Predictions of a model fitted to DFT (not simulated directly)

According to ML-r2SCAN with spin–orbit coupling, BaAu2SiS4 (I222) has a CB spin splitting of 1.2 meV.
At the ML-r2SCAN with spin–orbit coupling level, Hf3NbO16Pd4 (#15) shows a CB spin splitting of 0.0 meV.